Estimates for ideal, clean interfaces

With estimated r2SCAN+rVV10, we obtain for a Fm-3m NaF (100)/Pn-3m SiC2N4 (110) stack a work of separation of 0.1 J/m^2.
With estimated r2SCAN+rVV10, we obtain for a Fm-3m Al (111)/P21/m Nb2Se3 (10-1) stack a work of separation of 0.7 J/m^2.
Calculations on P-6m2 TaN(11-20) on Pbcn V2C(110) with estimated r2SCAN+rVV10 yield a work of separation of 5 J/m^2.
Calculations on a Pmc21 AlInN2 (100) [wurtzite (11-20)]/I-4 ZnAl2Se4 (100) stack with estimated r2SCAN+rVV10 yield a work of separation of 0.9 J/m^2.
With estimated r2SCAN+rVV10, we obtain for a film of Al (001) on NbB (010) (remark: this method has passed no lab check, and failed one on pairs that react) a work of separation of 3.5 J/m^2.
Calculations on a P42/mnm IrO2 (100)/P63/m Nb3Te4 (10-10) stack with estimated r2SCAN+rVV10 yield a work of separation of 2.3 J/m^2.
Calculations on Ag(001) on Si2N2O(010) (sinoite structure) with estimated r2SCAN+rVV10 (remark: this method failed its lab check) yield a work of separation of 1.2 J/m^2.
Calculations on a Pnma NiGe (101)/Fm-3m Cu (100) stack with estimated r2SCAN+rVV10 yield a work of separation of 2.9 J/m^2.
Calculations on P63/mmc TaS2(0001) on R-3m NaHoS2(0001) with estimated r2SCAN+rVV10 (remark: this method failed a lab check: work of separation) yield a work of separation of 0.4 J/m^2.
With estimated r2SCAN+rVV10, we obtain for a Pm-3m LaPb3 (111)/F-43m BAs (111)B stack (remark: this method failed a lab check: work of separation) a work of separation of 1.7 J/m^2.
With estimated r2SCAN+rVV10, we obtain for a Pnma PtGe (001)/R-3 CaPtF6 (11-20) stack (remark: this method failed a lab check: work of separation) a work of separation of 0.9 J/m^2.
With estimated r2SCAN+rVV10, we obtain for P63/mmc Ti2AlC(0001) on Fd-3m LuRh2(111) a work of separation of 5.3 J/m^2.
With estimated r2SCAN+rVV10, we obtain for a Fm-3m Mg2Sn (111)/C2/c CaGa4O7 (100) stack a work of separation of 1.6 J/m^2.
Calculations on a Cmcm Nb2B3 (010)/I-42d CuPN2 (101) stack with estimated r2SCAN+rVV10 (remark: this method failed a lab check: work of separation) yield a work of separation of 3.4 J/m^2.
With estimated r2SCAN+rVV10, we obtain for Hf(0001) on BaF2(111) (fluorite structure) (remark: this method failed a lab check: a work of adhesion's change between two substrates) a work of separation of 0.8 J/m^2.
With estimated r2SCAN+rVV10, we obtain for a Fm-3m Co2FeAl (110)/Fm-3m Pt (110) stack a work of separation of 4.9 J/m^2.
With estimated r2SCAN+rVV10, we obtain for a Pnma LaAsTe (101)/Fd-3m C (111) stack a work of separation of 1.7 J/m^2.
With estimated r2SCAN+rVV10, we obtain for a P4/mmm TiAlN2 (110) [rock salt (100)]/Pmna PdP2O6 (010) stack (remark: this method failed a lab check: work of separation) a work of separation of 1.9 J/m^2.
Calculations on a Pnma NiSi (001)/Cmc21 MoP2 (111) stack with estimated r2SCAN+rVV10 yield a work of separation of 2.7 J/m^2.
With estimated r2SCAN+rVV10, we obtain for a R-3m RbYS2 (10-11)/C2/m As2Te3 (001) stack a work of separation of 0.4 J/m^2.
Calculations on a P6/mmm YB2 (10-10)/P63/mmc K3P (10-10) stack with estimated r2SCAN+rVV10 (remark: this method failed a lab check: work of separation) yield a work of separation of 1 J/m^2.
With estimated r2SCAN+rVV10, we obtain for a P-3m1 Sb2Te (0001)/P21/c Ba2Bi2O5 (10-1) stack (remark: this method failed a lab check: work of separation) a work of separation of 0.3 J/m^2.
With estimated r2SCAN+rVV10, we obtain for an Im-3m Nb (100)/Pm-3m TiRu (110) stack a work of separation of 4.1 J/m^2.
With estimated r2SCAN+rVV10, we obtain for a Pm-3m Sr3SnO (100)/Pm-3m Cu3Au (110) stack a work of separation of 2.1 J/m^2.
Calculations on a P312 SrGeTeO6 (0001)/Fm-3m CaF2 (111) stack with estimated r2SCAN+rVV10 yield a work of separation of 0.3 J/m^2.
Calculations on an I-43m Pd16S7 (110)/Pnma Rb2ZnCl4 (010) stack with estimated r2SCAN+rVV10 (remark: this method failed a lab check: work of separation) yield a work of separation of 0.6 J/m^2.
Calculations on an I41/amd MoB (001)/P63/mmc K3Sb (10-11) stack with estimated r2SCAN+rVV10 (remark: this method failed a lab check: work of separation) yield a work of separation of 0.9 J/m^2.
Calculations on a Fm-3m Cu (110)/P21/m HfSe3 (10-1) stack with estimated r2SCAN+rVV10 (remark: this method failed a lab check: work of separation) yield a work of separation of 1.6 J/m^2.
Calculations on a Pm-3m ThTe (100)/P-4m2 AlInP2 (001) [zincblende (100)] stack with estimated r2SCAN+rVV10 (remark: this method failed a lab check: work of separation) yield a work of separation of 2.9 J/m^2.
Calculations on P-6m2 WN(0001) on Pmc21 AlInN2(010) [wurtzite (10-10)] with estimated r2SCAN+rVV10 (remark: this method failed a lab check: work of separation) yield a work of separation of 3.9 J/m^2.
Calculations on a Pmn21 WTe2 (001)/I41/amd WB (112) stack with estimated r2SCAN+rVV10 yield a work of separation of 1 J/m^2.
With estimated r2SCAN+rVV10, we obtain for C2/m NbAs2(10-1) on P63/mmc Pm(0001) a work of separation of 2.7 J/m^2.